# Values estimated by a neural network for possibly hypothetical materials (not calculations)

Within ML-r2SCAN+rVV10 with HSE06 band edges, tetragonal MoB(001) on a trigonal CaMg2N2(10-11) substrate (remark: this method failed a lab check) is found to have an electron injection barrier of 2.06 eV.
amorphous Zr70Al30 oxynitride with 40% N was studied in ML-r2SCAN+rVV10 (remark: a learned potential made the glass), where its modulus of elasticity in tension equals 152 GPa.